# Surrogate-model predictions for known or invented materials (not calculations)

Crystal  Method  Remark  Valence-band edge of the first layer above that of the second layer [eV]
LaGa0.75Sc0.25O3/KTaO3 on KTaO3(001)  an ML model of a dielectric-dependent hybrid+SOC  this method failed a lab check  0.09
PbZr0.75Ti0.25O3/La0.5Bi0.5AlO3 on KTaO3(001)  an ML model of a dielectric-dependent hybrid+SOC  this method failed a lab check  0.78
β-(Al0.75Ga0.25)2O3/β-Al0.25In0.25Ga1.5O3 heterostructure on β-AlGaO3(−201)  an ML model of a dielectric-dependent hybrid+SOC  this method failed a lab check  -0.57
AgTaO3/BaHf0.5Sn0.5O3 on NdGaO3(001)  an ML model of a dielectric-dependent hybrid+SOC  this method failed a lab check  1.13
BaSn0.5Ge0.5O3/BaSnO3 heterostructure on Ca0.5Pb0.5HfO3(001)  an ML model of a dielectric-dependent hybrid+SOC  this method failed a lab check  0.48
CaZr0.75Hf0.25O3/Sr0.5Pb0.5HfO3 on BiSc0.75In0.25O3(001)  an ML model of a dielectric-dependent hybrid+SOC  this method failed a lab check  -1.20
SrSnO3/Y0.5Bi0.5GaO3 heterostructure on K0.5Ag0.5Ta0.25Nb0.75O3(001)  an ML model of a dielectric-dependent hybrid+SOC  this method failed a lab check  -1.65
β-AlGaO3/β-Ga2O3 heterostructure on β-Al0.25In0.25Ga1.5O3(010)  an ML model of a dielectric-dependent hybrid+SOC  this method failed a lab check  -0.01